# Surrogate-model predictions for materials that may not exist (not first-principles results)

formula; symmetry; method; remark; result
Hg dissolved in Al at 850 K; -; ML-r2SCAN; -; free energy of segregation to grain boundaries -0.42 eV
interface between a-Zr0.6Lu0.4O1.8 and 4H-SiC; -; ML-r2SCAN with hybrid band edges; "a learned potential made the glass; this method failed a lab check"; electron barrier 0.37 eV
PdIn2F7; C2/c, #15; ML-r2SCAN; -; hole mass 8.7 m_e
GaBiYSbO7; Ima2, #46; ML-r2SCAN; -; mean electron effective mass 0.86 m_e
Y5ZnMo2Au; I4/mcm; ML-r2SCAN+rVV10; -; predicted band gap 0.00 eV
amorphous Sn0.57Al0.25Zr0.13Ca0.05O1.825; -; ML-r2SCAN+rVV10; a learned potential made the glass; formation energy -2.38 eV/atom
β-Al0.75In0.5Ga0.75O3/β-Al1.25In0.25Ga0.5O3 heterojunction, pseudomorphic on β-Ga2O3(−201); -; an ML model of a dielectric-dependent hybrid+SOC; this method failed a lab check; hole barrier from the first layer into the second 0.44 eV
GaAu3BaS4; Pbca, #61; ML-r2SCAN; -; static dielectric constant 11.5